Machine-learning estimates, not calculations

[surrogate r2SCAN+rVV10] P-31c Ti6O(0001) on Pm-3m VRh3(111): W_sep = 5.48 J/m2
[surrogate r2SCAN+rVV10] α-Ti3SiC2(10-12)/cubic SrS(100) stack (remark: this method failed a lab check: work of separation): W_sep = 0.65 J/m2
[surrogate r2SCAN+rVV10] fluorite-type NiSi2(111)/bcc K(111) stack: W_sep = 1.06 J/m2
[surrogate r2SCAN+rVV10] cubic LuS(100)/cubic Cu3Au(111) stack: W_sep = 2 J/m2
[surrogate r2SCAN+rVV10] I4/mcm V5Si3(101) on P63/mmc Zn(0001): W_sep = 2.8 J/m2
[surrogate r2SCAN+rVV10] Pnma NiSi(001) on P4/nmm LaOCl(001) (remark: this method failed a lab check: work of separation): W_sep = 0.41 J/m2
[surrogate r2SCAN+rVV10] interface between Na(110) and CaZrO3(001) (remark: this method failed a lab check: a work of adhesion's change between two substrates): W_sep = 0.62 J/m2
[surrogate r2SCAN+rVV10] pyrochlore Bi2Ir2O7(110)/cubic RbAu(110) stack (remark: this method failed a lab check: work of separation): W_sep = 1.22 J/m2
[surrogate r2SCAN+rVV10] monoclinic Nb2O5(111)/trigonal MgBr2(0001) stack: W_sep = 0.25 J/m2
[surrogate r2SCAN+rVV10] Pm-3m HoRh(111) on Pm-3m TaIr3(111): W_sep = 4 J/m2
[surrogate r2SCAN+rVV10] cubic RhSi(110)/cubic YNiBi(110) stack (remark: this method failed a lab check: work of separation): W_sep = 2.49 J/m2
[surrogate r2SCAN+rVV10] C15 YRh2(111)/rhombohedral NdAlO3(0001) stack (remark: this method failed a lab check: work of separation): W_sep = 2.1 J/m2
[surrogate r2SCAN+rVV10] rutile IrO2(101)/tetragonal CoPt(100) stack: W_sep = 3.25 J/m2
[surrogate r2SCAN+rVV10] interface between NiAl(110) and C-ended Ti3AlC(111) (remark: this method has passed no lab check, and failed one on pairs that react): W_sep = 3.67 J/m2
[surrogate r2SCAN+rVV10] I41md TaAs(103) on I41/amd Mo2N(101): W_sep = 3.45 J/m2
[surrogate r2SCAN+rVV10] Fm-3m La(111) on Pm-3m TbMg(110): W_sep = 1.5 J/m2
[surrogate r2SCAN+rVV10] hexagonal GaS(0001)/orthorhombic V2MoO8(010) stack: W_sep = 0.26 J/m2
[surrogate r2SCAN+rVV10] rhombohedral LiNbO3(11-20)/rhombohedral MgPdF6(11-20) stack: W_sep = 0.69 J/m2
[surrogate r2SCAN+rVV10] Ce(111) on GeO2(110) (rutile structure) (remark: this method failed a lab check: a work of adhesion's change between two substrates): W_sep = 2.59 J/m2
[surrogate r2SCAN+rVV10] orthorhombic Mg2SiO4(101)/ilmenite-type CaSnO3(01-12) stack: W_sep = 2.29 J/m2
[surrogate r2SCAN+rVV10] P63/mmc Co(10-10) on Pm-3m YPt3(110): W_sep = 4.19 J/m2
[surrogate r2SCAN+rVV10] I4/mcm Zr2Si(001) on Pn-3m SiC2N4(100) (remark: this method failed a lab check: work of separation): W_sep = 2.66 J/m2
[surrogate r2SCAN+rVV10] orthorhombic TiSi(110)/rock-salt NaH(100) stack (remark: this method failed a lab check: work of separation): W_sep = 0.85 J/m2
[surrogate r2SCAN+rVV10] orthorhombic YGe3(001)/1T-PtTe2(0001) stack: W_sep = 0.91 J/m2
[surrogate r2SCAN+rVV10] I-43d Y2C3(100) on Fd-3m Ge(100) (remark: this method failed a lab check: work of separation): W_sep = 2.11 J/m2
[surrogate r2SCAN+rVV10] cubic TbHg(100)/CsCl-type YbIn(100) stack: W_sep = 2.84 J/m2
[surrogate r2SCAN+rVV10] F-43m InAs(100) on F-43m InP(100): W_sep = 3.24 J/m2
[surrogate r2SCAN+rVV10] cubic YSb(100)/cubic BP(100) stack (remark: this method failed a lab check: work of separation): W_sep = 1.95 J/m2
[surrogate r2SCAN+rVV10] hexagonal V2AlC(0001)/hexagonal Pm(0001) stack: W_sep = 3.34 J/m2
[surrogate r2SCAN+rVV10] tetragonal Ba4Sb2O(001)/tetragonal Si3Ge(112) [diamond structure (110)] stack: W_sep = 1.01 J/m2
[surrogate r2SCAN+rVV10] tetragonal TaO2(110)/orthorhombic BaSiO3(001) stack (remark: this method failed a lab check: work of separation): W_sep = 0.95 J/m2
[surrogate r2SCAN+rVV10] cubic CoSi2(110)/hexagonal GaS(0001) stack (remark: this method failed a lab check: work of separation): W_sep = 0.4 J/m2